Surrogate-model predictions for possibly hypothetical materials (not simulated directly):

With ML-DFT-r2SCAN, we obtain for SnP3 in P-4m2 a mean linear thermal expansion at 300 K of 10.9 ppm/K.
With ML-DFT-r2SCAN, we obtain for ZnHf₃O₇ in P2₁/c a mean linear thermal expansion at 300 K of 6.1 ppm/K.
Calculations on Ge3OsPtC in P-1 with ML-DFT-r2SCAN yield a mean linear thermal expansion at 300 K of 6.8 ppm/K.
Calculations on TlIr₂Sm₅ in I4/mcm with ML-r²SCAN, quasi-harmonic to first order yield a mean linear thermal expansion at 300 K by r2SCAN of 13.8 10⁻⁶/K.